C2/m Sr2Ru3O10(100) on P63/mmc MoS2(0001); ML-r²SCAN+rVV10 with HSE06 band edges (remark: this method failed a lab check); Schottky barrier to the conduction band: 0.37 eV
ordered Cd0.25Mg0.75Te [P-43m]; ML-r²SCAN+rVV10; average linear thermal expansion coefficient at 300 K: 5.1 ×10⁻⁶ K⁻¹
Sr6Ru3Pd (012) surface [P21/m]; ML-r²SCAN; electron work function: 2.56 eV
crystalline Ga3ZrC4 on a HfO2 substrate, interfacial oxygen 4.5 nm⁻²; ML-r²SCAN (remark: a learned potential made the glass; this method failed a lab check); WF_eff: 3.93 eV
ThO2(111) (fluorite structure)–Pb(111) interface; ML-r²SCAN+rVV10 with HSE06 band edges; Schottky barrier to the conduction band: 2.51 eV
Y9Zn3In12Sn2Au4 [Pm]; ML-r²SCAN; formation energy: -0.64 eV per atom
LaAl3P4 [P-43m], interstitial P; ML-HSE (remark: further charges may be stable); (0/−) defect level above the top of the valence band: 1.15 eV
MgSnO3 [R-3]; ML-HSE (remark: without LO-TO splitting); maximum zone-center phonon frequency (no LO-TO splitting): 658 cm-1
NaMnSb [P4/nmm], Na migration by the vacancy mechanism, charge: 2, path: the easiest; ML-r²SCAN on a learned potential's paths; migration barrier Em: 0.55 eV
Tl(10-10)/single-layer BiOI; ML-r²SCAN+rVV10; energy per unit area to separate the interface into unrelaxed slabs: 0.32 J/m²
FrBaTaS4 [P21/m]; ML-r²SCAN+rVV10; hole effective mass: 1.55 m₀
Ag2CdGeTe4 [I-4], (110) surface; ML-r²SCAN; H2O adsorption energy (r2SCAN): -0.64 eV